At the ML-DD-r²SCANH with spin-orbit coupling level, monoclinic LuHf2S5Cl [P21/c] shows a DD-r²SCANH Eg(min. direct) − Eg(fundamental) of 0.075 eV.

At the ML-DD-r²SCANH level, triclinic Y2H3F3 [P1] shows a DD-r²SCANH Eg(min. direct) − Eg(fundamental) of 0.171 eV.

At the ML-DD-r²SCANH with spin-orbit coupling level, RbReO4 [I41/amd] shows a DD-r²SCANH Eg(min. direct) − Eg(fundamental) of 0.023 eV.

At the ML-DD-r²SCANH with spin-orbit coupling level, monoclinic Zn8SiGe7N16 [Cm] shows a DD-r²SCANH Eg(min. direct) − Eg(fundamental) of 0.001 eV.

At the ML-DD-r²SCANH with spin-orbit coupling level, hexagonal W3ReS8 [P-6m2] shows a DD-r²SCANH Eg(min. direct) − Eg(fundamental) of 0.234 eV.

According to ML-DD-r²SCANH with spin-orbit coupling, orthorhombic Ca2Cr2Pt3O11 [Aem2] has a DD-r²SCANH Eg(min. direct) − Eg(fundamental) of 0.046 eV.

According to ML-DD-r²SCANH with spin-orbit coupling, monoclinic Ba2TiZnGa24O41 [Pm] has a DD-r²SCANH Eg(min. direct) − Eg(fundamental) of 0.035 eV.

According to ML-DD-r²SCANH with spin-orbit coupling, tetragonal Sr5As2O2 [P4/mmm] has a DD-r²SCANH Eg(min. direct) − Eg(fundamental) of 0.013 eV.

According to ML-DD-r²SCANH with spin-orbit coupling, HgCl2 [P42/nmc] has a DD-r²SCANH Eg(min. direct) − Eg(fundamental) of 0.003 eV.

According to ML-DD-r²SCANH with spin-orbit coupling, W3MoN8 [P-6m2] has a DD-r²SCANH Eg(min. direct) − Eg(fundamental) of 0.204 eV.

According to ML-DD-r²SCANH with spin-orbit coupling, tetragonal FrLiCdSe2 [I-4m2] has a DD-r²SCANH Eg(min. direct) − Eg(fundamental) of 0.001 eV.

At the ML-DD-r²SCANH with spin-orbit coupling level, rhombohedral Na4Mg3V3O12Cl [R3c] shows a DD-r²SCANH Eg(min. direct) − Eg(fundamental) of 0.006 eV.

According to ML-DD-r²SCANH with spin-orbit coupling, triclinic Ta2Mo2O11 [P-1] has a DD-r²SCANH Eg(min. direct) − Eg(fundamental) of 0.042 eV.

According to ML-DD-r²SCANH with spin-orbit coupling, monoclinic BaZn2O3 [P21] has a DD-r²SCANH Eg(min. direct) − Eg(fundamental) of 0.002 eV.

According to ML-DD-r²SCANH with spin-orbit coupling, Cs2NaYBr6 [R-3m] has a DD-r²SCANH Eg(min. direct) − Eg(fundamental) of 0.022 eV.

According to ML-DD-r²SCANH with spin-orbit coupling, orthorhombic Be3PoTe2 [Cmc21] has a DD-r²SCANH Eg(min. direct) − Eg(fundamental) of 0.116 eV.

According to ML-DD-r²SCANH with spin-orbit coupling, hexagonal CaGa12O19 [P63mc] has a DD-r²SCANH Eg(min. direct) − Eg(fundamental) of 0.000 eV.

According to ML-DD-r²SCANH with spin-orbit coupling, tetragonal CuAlGe2P4 [I-4] has a DD-r²SCANH Eg(min. direct) − Eg(fundamental) of 0.249 eV.

According to ML-DD-r²SCANH with spin-orbit coupling, hexagonal Li5BiTe [P63/mmc] has a DD-r²SCANH Eg(min. direct) − Eg(fundamental) of 0.733 eV.

At the ML-DD-r²SCANH with spin-orbit coupling level, hexagonal Zn3BN3 [P63/m] shows a DD-r²SCANH Eg(min. direct) − Eg(fundamental) of 0.241 eV.

At the ML-DD-r²SCANH with spin-orbit coupling level, tetragonal Ca2Si3O8 [P-42m] shows a DD-r²SCANH Eg(min. direct) − Eg(fundamental) of 0.083 eV.

According to ML-DD-r²SCANH with spin-orbit coupling, tetragonal ordered Ca0.5Sr0.5F2 [I41/a] has a DD-r²SCANH Eg(min. direct) − Eg(fundamental) of 0.001 eV.

At the ML-DD-r²SCANH with spin-orbit coupling level, orthorhombic strontium monoselenide (SrSe) [Cmmm] shows a DD-r²SCANH Eg(min. direct) − Eg(fundamental) of 0.195 eV.

According to ML-DD-r²SCANH with spin-orbit coupling, orthorhombic FeAgIn3P4 [I222] has a DD-r²SCANH Eg(min. direct) − Eg(fundamental) of 0.058 eV.

At the ML-DD-r²SCANH with spin-orbit coupling level, trigonal Sr4Ta2O9 [P-3c1] shows a DD-r²SCANH Eg(min. direct) − Eg(fundamental) of 0.028 eV.

According to ML-DD-r²SCANH with spin-orbit coupling, tetragonal zinc orthosilicate (Zn2SiO4) [I-42m] has a DD-r²SCANH Eg(min. direct) − Eg(fundamental) of 0.259 eV.

At the ML-DD-r²SCANH level, orthorhombic Ti2ON2 [Cmc21] shows a DD-r²SCANH Eg(min. direct) − Eg(fundamental) of 0.205 eV.

According to ML-DD-r²SCANH with spin-orbit coupling, triclinic Ba5Ho2GeP2O7 [P1] (remark: 4f levels left out) has a DD-r²SCANH Eg(min. direct) − Eg(fundamental) of 0.024 eV.

According to ML-DD-r²SCANH with spin-orbit coupling, tetragonal Li3Ca2Al13Te6As10 [P-4m2] has a DD-r²SCANH Eg(min. direct) − Eg(fundamental) of 0.019 eV.

According to ML-DD-r²SCANH with spin-orbit coupling, trigonal strontium metaphosphate (SrP2O6) [P-31m] has a DD-r²SCANH Eg(min. direct) − Eg(fundamental) of 0.307 eV.

At the ML-DD-r²SCANH with spin-orbit coupling level, tetragonal strontium dicarbide (SrC2) [I4/mcm] shows a DD-r²SCANH Eg(min. direct) − Eg(fundamental) of 0.552 eV.

According to ML-DD-r²SCANH with spin-orbit coupling, Zn2InPH4 [Pmn21] has a DD-r²SCANH Eg(min. direct) − Eg(fundamental) of 0.046 eV.